# Neural-network predictions for real and hypothetical materials (not first-principles results)

| Compound | Theory | Remark | Young's modulus of elasticity [GPa] |
|---|---|---|---|
| amorphous Se80Hf20 oxide | ML-r2SCAN+rVV10 | a learned potential made the glass | 46.8 |
| a-Si₃₄.₁Mg₄.₂O₄₀.₁N₂₁.₆ | ML-r2SCAN+rVV10 | a learned potential made the glass | 129 |